Surrogate-model predictions

According to ML-estimated r²SCAN+rVV10, P-62m TaN(11-20) on F-43m GaSb(100) (remark: this method failed a lab check: work of separation) has an interfacial work of separation of 1.08 J/m2.
According to ML-estimated r²SCAN+rVV10, P63mc BeO(10-10) on Fm-3m NaCl(100) has an interfacial work of separation of 0.32 J/m2.